# Learned estimates of DFT results for real and hypothetical materials (not simulated directly)

With ML-r²SCAN, we obtain for Sr3Pt8In (R3m) an energy of the lowest plasmon mode of 12 eV. With ML-r²SCAN, we obtain for Al9Ir2La (No. 191) an energy of the lowest plasmon mode of 16 eV. Calculations on ScS3 (Pm-3m) with ML-r²SCAN yield an energy of the lowest plasmon mode of 3 eV. Calculations on LaRhGeO (P4/nmm) with ML-r²SCAN yield an energy of the lowest plasmon mode of 10 eV. With ML-r²SCAN, we obtain for AuPt2Sc (No. 139) an energy of the lowest plasmon mode of 12 eV. Calculations on Nb11Co (Immm) with ML-r²SCAN yield an energy of the lowest plasmon mode of 11 eV. Calculations on Bi4SnLa2 (No. 139) with ML-r2SCAN+rVV10 yield an energy of the lowest plasmon mode of 13 eV. Calculations on Ir3RuZr4 (No. 123) with ML-r²SCAN yield an energy of the lowest plasmon mode of 13 eV. With ML-r²SCAN, we obtain for PtRh2Mg8 (No. 71) an energy of the lowest plasmon mode of 13 eV. Calculations on Y4Te2AsSe (No. 10) with ML-r2SCAN+rVV10 yield an energy of the lowest plasmon mode of 16 eV. With ML-r²SCAN, we obtain for Si5P3O (No. 193) an energy of the lowest plasmon mode of 8 eV. With ML-r²SCAN, we obtain for PaCe4O10 (No. 139) an energy of the lowest plasmon mode of 5 eV. With ML-r²SCAN, we obtain for Y3Ca2Sn7 (Cmmm) an energy of the lowest plasmon mode of 13 eV. Calculations on Mg6BaSb4 (No. 139) with ML-r2SCAN+rVV10 yield an energy of the lowest plasmon mode of 12 eV. Calculations on Mg8Au2Sn3 (P-31m) with ML-r²SCAN yield an energy of the lowest plasmon mode of 12 eV. With ML-r²SCAN, we obtain for ordered CoBi2Se0.5S0.5 (No. 187) an energy of the lowest plasmon mode of 17 eV.